Estimates, from a fitted model

For each compound: ML-estimated band gap [eV]; ML-estimated Debye θ [K]; ML-estimated highest phonon frequency [cm⁻¹]; ML-estimated bulk modulus [GPa]; ML-estimated static dielectric constant
Cd0.96Be0.04Te: 1.61 161 272 42.6 10.4
Ag7SbS6: 1.14 158 340 41.9 15.5
Mn0.94Sr0.06O2: 1.12 587 761 159 21.0
Cs2MgCd4Cu2Se8: 1.59 182 302 35.4 9.7
Ag3Ga3Se8Zr: 1.68 198 289 39.1 12.9
CaCu3Se4O12: 2.88 320 867 42.6 9.2
La4Mg(SbS5)2: 1.90 265 377 55 25.2
RbGd0.15La0.85TiO4: 4.16 390 795 92 34.3
Bi2CoGaO6: 2.00 310 708 91 31.2
GeCu0.05IS5Pd6.95: 0.98 228 411 103 14.6
Cs7RuAs4: 0.51 111 266 16.1 12.4
Cs0.9K0.1YCdSe3: 2.52 172 226 25.1 11.5
KTbCdTe3 (Cmcm): 1.76 153 169 22.2 13.0
Sc2Zn4As2H2O13: 4.39 427 1677 104 10.1
K2SnN2: 1.75 315 646 47.7 10.1
Cs4SiAl4 (P-43n): 0.81 166 414 19.2 15.9
SbTeIr: 0.64 299 224 139 22.8
Rb0.3K0.7CdCO3F: 5.17 320 1469 61 12.0
NiSb2H2F14 (Pnma): 4.91 266 1505 18.6 4.45
P2Se4.75S0.25: 2.17 159 502 14.0 8.8
CsAlHg2Te4: 1.51 120 349 17.7 12.3
CaZn2Sb1.98Ga0.02: 0.28 231 201 50.0 21.9
CaSn(VO4)2: 2.78 416 936 78 10.4
PrBr2.76Cl0.24: 4.77 172 199 30.9 11.0